ML-r2SCAN+rVV10 predicts that P-3m1 Ag2F(01-11) on F-43m NdPdSb(110) (remark: this method failed a lab check) has a work of separation of 1.85 J/m².